Machine-learning estimates, not calculations

estimated r2SCAN gives interstitial Zn [0] in AlAs (F-43m) (zinc-blende) an energy barrier for diffusion (excluding formation) of 0.85 eV.
ML-estimated HSE06 gives interstitial cobalt next to a nitrogen interstitial in wurtzite AlN (P63mc) a binding energy (positive if they attract) (Fermi level at the conduction band's bottom) of 1.13 eV.
ML-predicted HSE06 gives the Nb_Hf-Co_i complex in baddeleyite-type HfO2 (remark: shallow levels aren't counted) a 0/-1 level, VBM-referenced of 4.54 eV.
ML-predicted HSE06 predicts that the P-on-Si substitution in the first coordination shell of the Ca_Si substitutional defect in orthorhombic Si2N2O has a fixed-charge binding energy (q = +1) of 0.92 eV.
ML-predicted HSE06 predicts that the interstitial Ga atom with charge +1 in wurtzite ZnO has a migration barrier of 0.75 eV.
ML-predicted HSE06 predicts that a complex of Cl in place of one O atom and a Li interstitial in cuprite Cu2O has a fixed-charge binding energy (q = +2) of -0.35 eV.
ML-predicted HSE06 predicts that the nearest-neighbour configuration of the Zr monovacancy and substitutional W on the Hf site in Hf0.5Zr0.5O2 in hafnia's polar orthorhombic form, with Hf and Zr in alternate (001) planes has an energy lowering upon pairing, W_Hf(+2) + v_Zr(-4) → W_Hf–v_Zr(-2) of 1.95 eV.
surrogate HSE06 predicts that Ga on the Zr site paired with a C_i interstitial in monoclinic ZrO2 has a binding energy of the pair in charge state -3 of 0.3 eV.
ML-HSE06 gives a nearest-neighbor pair of I in place of one Te atom and C substituting for Cd in zinc-blende CdTe (F-43m) (remark: shallow levels aren't counted) a distance of the +3/+1 level below the conduction band of 1.18 eV.
ML-predicted HSE06 gives Mn on La's site next to W on La's site in hexagonal La2O3 (remark: shallow levels aren't counted) a location of ε(+1/0) above the valence band edge of 3.11 eV.
surrogate r2SCAN predicts that the P interstitial with charge -1 in Ga2O3 (C2/m) (β-phase) has a migration barrier of 1.09 eV.
ML-estimated HSE06 predicts that the 1NN complex of Sb at a site normally held by Mg with the F interstitial in rock-salt MgO (remark: shallow levels aren't counted) has a E_C − ε(+2/+1) of 3.42 eV.
ML-predicted HSE06 gives zinc in place of one gallium atom beside silver on the gallium site in wurtzite GaN an energy lowering upon pairing, Ag_Ga(-2) + Zn_Ga(-1) → Ag_Ga–Zn_Ga(-3) of -0.91 eV.
ML-HSE06 predicts that the Ag_Al-Si_Al complex in α-Al2O3 (R-3c) (remark: shallow levels aren't counted) has a transition level for +1/0 relative to the VBM of 0.93 eV.
ML-HSE06 predicts that a complex of a Te_N substitution and an oxygen interstitial in β-Si3N4 (P63/m) has an energy gain upon Te_N(+2) + O_i(+1) → Te_N–O_i(+3) of 1.77 eV.
ML-HSE06 predicts that an extra Li atom between lattice sites next to interstitial C in rutile SnO2 has a binding energy (positive if they attract) (C_i(0) + Li_i(+1) + e⁻ → C_i–Li_i(0)) of 0.63 eV.
ML-r2SCAN predicts that nickel migration by the vacancy mechanism in Sc2O3 (Ia-3) (bixbyite, on Sc's site, paired with a vacancy of Sc, charge -2) has a rate-limiting migration barrier of 2.45 eV.
ML-predicted HSE06 gives the F-on-O substitution with one Be atom in an interstitial position as its nearest neighbour in tetragonal GeO2 (remark: shallow levels aren't counted) a transition level above valence band (+3/+1) of 3.29 eV.
estimated HSE06 predicts that S on the O sublattice immediately neighbouring substitutional Si on the Ga site in InGaZnO4 (P2/m) (an ordered alloy) has a binding energy (positive if they attract) (Fermi level at the valence band's top) of -1.75 eV.
surrogate HSE06 predicts that S occupying one As site as a nearest neighbour of Fe at an interstitial site in zinc-blende GaAs has a pair binding energy at total charge +2 of -0.38 eV.
surrogate r2SCAN gives Cu(i) with charge 0 in GaSb (zinc-blende) a migration barrier of 0.26 eV.
ML-predicted HSE06 gives As on the O sublattice with P at a site normally held by O as its nearest neighbour in wurtzite BeO an energy lowering upon pairing, As_O(+2) + P_O(+1) → As_O–P_O(+3) of 1.69 eV.
ML-estimated HSE06 predicts that a complex of a Fe_In substitution and interstitial O in bixbyite In2O3 (remark: shallow levels aren't counted) has a transition level for +1/0 relative to the VBM of 1.23 eV.
ML-estimated HSE06 gives a nearest-neighbor pair of a Ti_W substitution and Sn at a W site in 2H-WS2 (remark: shallow levels aren't counted) a -1/-2 ionization level above the VBM of 0.54 eV.